Estimates, from a fitted model

# ML-estimated band gap [eV]; ML-estimated CTE [ppm/°C]
BeZnHg₂Se₄ 1.33, 7.0
Lu0.74Pr0.26VO4 3.52, 4.3
CsErZn₀.₉₂Te₀.₀₈Se₃ 2.39, 20.3
RbHgPO₄ 3.76, 19.2
InAlSb₂ 1.09, 5.4
Be2Ge2AsP3 1.68, 5.6
CuWS₄ 1.42, 12.8
Ga4GeSe7 2.48, 9.8
Tl₂CoSnS₄ 1.58, 12.8
Sm₂GdGaO₆ 5.21, 9.3
Lu₀.₆₃Dy₀.₃₇PO₄ 8.22, 6.0
K₂NaPdI₇ 1.21, 39.7
Sr₁.₇₉Ca₀.₂₁NiWO₆ 3.15, 10.7
CsAg3Te2 0.87, 28.7
AlY₄SbSe₉ 1.51, 12.4
RbGeClO₂ 5.21, 24.6
Sr₂B₆H₄O₁₃ 6.71, 16.7
BiI0.15Br0.85 0.27, 27.3
SrHf₀.₃₄Ti₀.₆₆O₃ (Pm3̄m, #221) 3.33, 8.8
Eu₂FeGe₂S₆O 2.03, 10.6
ZrCd₆Se₈ 1.62, 9.9
As0.15GeP0.85 0.99, 12.5
Ag₂GeTeO₂ 1.23, 11.6
EuCo₂SnS₄ 0.81, 13.2
ZnGa₁.₉₂Al₀.₀₈S₄ 3.60, 8.2
Zn3Cd4Te3O8 2.48, 8.5
LiGaLa₄S₈ 2.83, 13.2
B2PSb0.95Se0.05 1.72, 4.1
Cs₃Er(NO₄)₂ (P3̄m1, #164) 4.77, 30.6
BaAs₃ 0.81, 13.5
Cu₁₁As₆O₂₆ 2.62, 10.0
ZnGeTe₃ 0.68, 12.5